Neural-network predictions for known or invented materials.

When P-4m2 CdZnTe2(001) [zincblende (100)] covered by Pnma FeB(001) is calculated with ML-r2SCAN+rVV10, the shortest interatomic distance across the interface is 2.2 angstrom.
When R-3c LaAlO3(0001) covered by Pm-3n Nb3Au(111), coincidence cell 3 is calculated with ML-r2SCAN+rVV10, the shortest interatomic distance across the interface is 2.0 angstrom.
We ran ML-r2SCAN+rVV10 on I-42d CuBS2(110) covered by P3121 IrGe4(10-10) and found that its shortest interatomic distance across the interface is 2.2 angstrom.
When Pmn21 Te2SO7(010) covered by Fm-3m Ir(111) is calculated with ML-r2SCAN+rVV10, the shortest interatomic distance across the interface is 2.2 angstrom.
We ran ML-r2SCAN+rVV10 on I-4 Cu2ZnGeTe4(001) on Pnma SnSe(100) and found that its shortest interatomic distance across the interface is 2.4 angstrom.
When Cmcm InI(010) covered by P42/mnm TaO2(100) is calculated with ML-r2SCAN+rVV10, the shortest interatomic distance across the interface is 2.6 angstrom.
We ran ML-r2SCAN+rVV10 on Fm-3m AgCl(110) covered by I-42m Cu2CdGeTe4(001), coincidence cell 2 and found that its shortest interatomic distance across the interface is 2.4 angstrom.
We ran ML-r2SCAN+rVV10 on Fd-3m ZnGa2O4(100) covered by I4/mmm Sr4P2O(110), coincidence cell 2 and found that its shortest interatomic distance across the interface is 2.1 angstrom.
When I4/mmm TiAl3(001) covered by P63/mmc NiAs(10-10) is calculated with ML-r2SCAN+rVV10, the shortest interatomic distance across the interface is 2.4 angstrom.
When Pnma CaH2(011) covered by Pm-3m Ti3InN(111) is calculated with ML-r2SCAN+rVV10, the shortest interatomic distance across the interface is 1.8 angstrom.
When Fd-3m PrPt2(100) on I-42d CaGeN2(110) is calculated with ML-r2SCAN+rVV10, the shortest interatomic distance across the interface is 2.2 angstrom.
We ran ML-r2SCAN+rVV10 on Fm-3m PbS(100) covered by Pnma TlF3(010) and found that its shortest interatomic distance across the interface is 2.4 angstrom.
We ran ML-r2SCAN+rVV10 on P42/mnm Ti2N(110) covered by Fddd TiGe2(010) and found that its shortest interatomic distance across the interface is 2.5 angstrom.
When I4/mmm Sr4P2O(101) covered by Fm-3m LiI(100) is calculated with ML-r2SCAN+rVV10, the shortest interatomic distance across the interface is 2.3 angstrom.
We ran ML-r2SCAN+rVV10 on P63/mmc MoTe2(0001) covered by P4/mcc TaTe4(100) and found that its shortest interatomic distance across the interface is 3.7 angstrom.
We ran ML-r2SCAN+rVV10 on R-3m NaHF2(01-12) on P42/mnm TiO2(110), fit 3 and found that its shortest interatomic distance across the interface is 1.9 angstrom.
When P-31m SnP2O6(10-12) covered by P4/nmm SnO(001) is calculated with ML-r2SCAN+rVV10, the shortest interatomic distance across the interface is 2.9 angstrom.
When Pna21 CdP2(100) covered by R32 Ni3S2(10-11) is calculated with ML-r2SCAN+rVV10, the shortest interatomic distance across the interface is 2.2 angstrom.
When Pnma Ca2SiO4(010) covered by P4mm PbTiO3(100) is calculated with ML-r2SCAN+rVV10, the shortest interatomic distance across the interface is 1.9 angstrom.
We ran ML-r2SCAN+rVV10 on Im-3m W(110) covered by Im-3m Li(110) and found that its shortest interatomic distance across the interface is 2.7 angstrom.
We ran ML-r2SCAN+rVV10 on Fm-3m LiCl(100) on I4/mmm Sr2TiO4(001) and found that its shortest interatomic distance across the interface is 1.9 angstrom.
We ran ML-r2SCAN+rVV10 on F-43m InP(111)A covered by Fm-3m Mg2Ge(111), coincidence cell 3 and found that its shortest interatomic distance across the interface is 2.5 angstrom.
When R-3m RbYS2(10-14) covered by R-3m RbLaS2(10-11) is calculated with ML-r2SCAN+rVV10, the shortest interatomic distance across the interface is 2.8 angstrom.
We ran ML-r2SCAN+rVV10 on R-3c Al2O3(01-12) covered by Fm-3m CaSe(100) and found that its shortest interatomic distance across the interface is 2.4 angstrom.
When Cmcm YSi(010) covered by Pnma SnS(100) is calculated with ML-r2SCAN+rVV10, the shortest interatomic distance across the interface is 2.7 angstrom.
When I4/mmm La2O2Te(101) covered by Cmcm MgTi2O5(110) is calculated with ML-r2SCAN+rVV10, the shortest interatomic distance across the interface is 2.0 angstrom.
We ran ML-r2SCAN+rVV10 on R-3m SnSb2Te4(0001) covered by P63mc ZnO(10-10) and found that its shortest interatomic distance across the interface is 2.8 angstrom.
When Pm-3n Nb3Te(110) covered by I4/mmm Ba2ZrO4(001) is calculated with ML-r2SCAN+rVV10, the shortest interatomic distance across the interface is 2.0 angstrom.
When P63mc CdSe(11-20) covered by Cmc21 Si2N2O(100) is calculated with ML-r2SCAN+rVV10, the shortest interatomic distance across the interface is 2.1 angstrom.
When P-3m1 Ge2Sb2Te5(0001) on Pnnm InS(010), fit 2 is calculated with ML-r2SCAN+rVV10, the shortest interatomic distance across the interface is 3.3 angstrom.
When Pm-3m YbHg(110) covered by Amm2 BaTiO3(010) is calculated with ML-r2SCAN+rVV10, the shortest interatomic distance across the interface is 2.3 angstrom.
We ran ML-r2SCAN+rVV10 on P-4m2 CdZnTe2(100) [zincblende (110)] covered by I4/mmm In(001), coincidence cell 2 and found that its shortest interatomic distance across the interface is 2.9 angstrom.